AlSb (P63mc), Co on Al's site by ML-r2SCAN+rVV10 with HSE06 band edges (remark: further charges may be stable) => E(0/−1) - E<sub>VBM</sub> 0.20 eV
YSi<sub>3</sub>N<sub>5</sub> (P2<sub>1</sub>2<sub>1</sub>2<sub>1</sub>), vanadium atom occupying an Y lattice site by ML-DFT-HSE06 (remark: further charges may be stable) => E(0/−1) - E<sub>VBM</sub> 2.36 eV
MgAu<sub>2</sub>F<sub>8</sub> (P2<sub>1</sub>/c), S atom occupying a F lattice site (SF) by ML-DFT-HSE06 (remark: further charges may be stable) => E(0/−1) - E<sub>VBM</sub> 3.64 eV
Al2GeO5 (P-42m), Ge on Al's site by ML-r2SCAN with HSE06 band edges (remark: further charges may be stable) => E(0/−1) - E<sub>VBM</sub> 4.88 eV
Cd2Ge2As3P (C2), As vacancy by ML-DD-RSH-CAM (remark: further charges may be stable) => E(0/−1) - E<sub>VBM</sub> 0.33 eV
Sr<sub>3</sub>(BO<sub>3</sub>)P (P6<sub>3</sub>/mmc), N atom occupying a P lattice site (NP) by ML-r2SCAN with HSE06 band edges (remark: further charges may be stable) => E(0/−1) - E<sub>VBM</sub> 2.65 eV
Y<sub>3</sub>ScO<sub>6</sub> (Cmc2<sub>1</sub>), Mg atom occupying a Sc lattice site (MgSc) by ML-r2SCAN with HSE06 band edges (remark: further charges may be stable) => E(0/−1) - E<sub>VBM</sub> 0.99 eV
AgYS<sub>2</sub> (I-42d), F atom occupying a S lattice site (FS) by ML-DFT-HSE06 (remark: further charges may be stable) => E(0/−1) - E<sub>VBM</sub> 2.32 eV
ZnIn2SnP4 (I-42m), Fe on Sn's site by ML-r2SCAN with HSE06 band edges (remark: further charges may be stable) => E(0/−1) - E<sub>VBM</sub> 0.31 eV
Cu<sub>2</sub>Al<sub>2</sub>TeSe<sub>3</sub> (C2), F atom occupying a Te lattice site (FTe) by ML-DFT-HSE06 (remark: further charges may be stable) => E(0/−1) - E<sub>VBM</sub> 1.52 eV
Ba<sub>2</sub>Mg(BO<sub>3</sub>)<sub>2</sub> (R-3m), K atom occupying a Ba lattice site (KBa) by ML-r2SCAN with HSE06 band edges (remark: further charges may be stable) => E(0/−1) - E<sub>VBM</sub> 0.92 eV
Zr2FePtGe2 (I-42d), Fe vacancy by ML-r2SCAN with HSE06 band edges (remark: further charges may be stable) => E(0/−1) - E<sub>VBM</sub> 1.01 eV